| Formula | Space group | Theory | Result |
|---|---|---|---|
| NbMnTi3LuC6 | R3m | ML-r2SCAN | bare plasma frequency ω_pl 2.66 eV |
| Cu2RbCsO2 | I4/mmm | ML-r2SCAN+U+rVV10 | incompressibility 32.1 GPa |